Estimates, from a fitted model

# ML-estimated elastic constant C11 [GPa]; ML-estimated θ_D [K]; ML-estimated bulk modulus [gigapascals]; ML-estimated formation energy [eV atom⁻¹]
ordered Rb0.5Li0.5Cl | 39 223 20.3 -2.19
CeTb | 43 138 29.1 -0.06
Cu2GaMn | 120 300 108 -0.12
Ir0.99Co0.01O2 | 360 440 298 -0.85
Rb6LiAg3Sb3Cl19 | 40 174 24.5 -1.48
Ti3Si | 210 436 127 -0.52
Tm0.95Dy0.05Ni2B2O | 330 454 197 -1.20
B2CoFe4Ge | 280 492 192 -0.23
Ba2IBrF2 | 64 202 39.0 -3.34
BNiPd4Zr | 270 337 190 -0.58
Mg5N4 | 210 715 119 -0.84
AgBi [Pm-3m] | 80 120 54 0.03
GeRu3 | 390 403 262 -0.09
HgIn3 | 51 103 41.9 -0.06
Fe2S3 | 90 376 62 -0.54
Hf0.8V0.2 | 140 175 98 -0.03